Ca2Al2IrRh [Amm2] was studied in ML-r2SCAN, where its Fermi-level density of states equals 0.45 per eV per atom.

V2Cr6Pt8W5 intermetallic [I4/mmm] was studied in ML-r2SCAN, where its Fermi-level density of states equals 0.55 per eV per atom.

the cadmium titanium vanadium oxide Cd5Ti6VO13 [Pmm2] was studied in ML-r2SCAN+U, where its Fermi-level density of states equals 0.15 per eV per atom.

SrGeBi [Cmcm] was studied in ML-r2SCAN+rVV10, where its Fermi-level density of states equals 0.38 per eV per atom.

Th3Si4 [Pnnm] was studied in ML-r2SCAN+rVV10, where its Fermi-level density of states equals 0.44 per eV per atom.

Within ML-r2SCAN, Ba2Ge3Si [Fmmm] is found to have a Fermi-level density of states of 0.44 per eV per atom.

Within ML-r2SCAN+rVV10, the rubidium barium telluride Rb5Ba2Te3 [R3m] is found to have a Fermi-level density of states of 0.25 per eV per atom.

Within ML-r2SCAN, DyFeNi3Sn intermetallic [P222] is found to have a Fermi-level density of states of 0.6 per eV per atom.

Within ML-r2SCAN, Hf2PtAg intermetallic [Amm2] is found to have a Fermi-level density of states of 0.7 per eV per atom.

Within ML-r2SCAN+rVV10, Ge2La4I3 [P-3m1] is found to have a Fermi-level density of states of 0.27 per eV per atom.

Within ML-r2SCAN, Be2Al2Co7Si2Se4 [P4/mbm] is found to have a Fermi-level density of states of 0.25 per eV per atom.

K14Sc3P6N2 [Pnma] was studied in ML-PBEsol, where its Fermi-level density of states equals 0.34 per eV per atom.